Values estimated by a neural network for materials that may not exist (not calculations):

## non-crystalline Te0.4Se0.33Sb0.27
ML-r²SCAN+rVV10 results
remark: a learned potential made the glass
Young's modulus: 20.1 GPa

## amorphous As3Se62S35
ML-r²SCAN+rVV10 results
remark: a learned potential made the glass
Young's modulus: 10.6 GPa